C6H8Cl2F3N3 (space group Cmcm) was studied in ML-r2SCAN+rVV10, where its mean electron effective mass equals 4.1 electron masses.
KTlGeSeS$_2$ (space group C2/m, #12) was studied in ML-r2SCAN+rVV10, where its mean electron effective mass equals 0.95 electron masses.
Within ML-r2SCAN, KRbRa4Nb6O20 (space group P312) is found to have a mean electron effective mass of 0.93 electron masses.
Within ML-r2SCAN+rVV10, C3H3CoN2 (space group Pbca) is found to have a mean electron effective mass of 4.2 electron masses.
Within ML-r2SCAN, Ca$_2$La$_2$O$_5$ (space group P$\bar{3}$, #147) is found to have a mean electron effective mass of 1.44 electron masses.
Li$_4$RhGeO$_6$ (space group C2, #5) was studied in ML-r2SCAN, where its mean electron effective mass equals 10.4 electron masses.
Within ML-r2SCAN, CrVO4-type TlPO$_4$ is found to have a mean electron effective mass of 0.41 electron masses.
K3RbMgZn2Sn2Po (space group P-1) was studied in ML-r2SCAN, where its mean electron effective mass equals 0.57 electron masses.
Within ML-r2SCAN+rVV10, YAlSe$_3$ (space group Pm, #6) is found to have a mean electron effective mass of 0.66 electron masses.
Within ML-r2SCAN, Sr$_{24}$Hf$_3$ZrO$_{32}$ (space group Ama2, #40) is found to have a mean electron effective mass of 0.57 electron masses.
Within ML-r2SCAN, Ba$_3$Dy$_2$Hg$_3$C$_3$S$_{12}$ (space group P2$_1$, #4) is found to have a mean electron effective mass of 0.92 electron masses.
Within ML-r2SCAN, CsCdAlF6 (space group Imma) is found to have a mean electron effective mass of 0.59 electron masses.
Within ML-r2SCAN, SrNF (space group Pmmn, #59) is found to have a mean electron effective mass of 1.00 electron masses.
Within ML-r2SCAN+rVV10, SrUZrS$_6$ (space group P$\bar{3}$1c, #163) is found to have a mean electron effective mass of 18.2 electron masses.
Cd3H12Ir2 (space group P1) was studied in ML-r2SCAN, where its mean electron effective mass equals 0.74 electron masses.
Within ML-r2SCAN+rVV10, Ba$_3$Y$_3$MnAg$_3$S$_{11}$ (space group P$\bar{1}$, #2) is found to have a mean electron effective mass of 2.49 electron masses.